A fitted model's guesses for materials that may not exist.

ML-DFT-r2SCAN gives Cr3Si on amorphous Al2O3 (remark: a learned potential made the glass) an unrelaxed W_sep of 1.6 J m⁻².

ML-DFT-r2SCAN gives LuMn in contact with amorphous zirconia (remark: a learned potential made the glass) an unrelaxed W_sep of 4.0 J m⁻².